Estimates for ideal, clean interfaces

ZrB₂(112̄0)/FePt(001) interface / surrogate r2SCAN+rVV10 / work of separation per unit area: 4.43 J m-2
PaN(100)/Mo₂N(001) interface / surrogate r2SCAN+rVV10 / work of separation per unit area: 2.9 J m-2
NbP(101)/NiSi(111) interface / surrogate r2SCAN+rVV10 / work of separation per unit area: 3.74 J m-2
SrCuAs(101̄2)/Ge₂Sb₂Te₅(0001) interface / surrogate r2SCAN+rVV10 / work of separation per unit area: 0.67 J m-2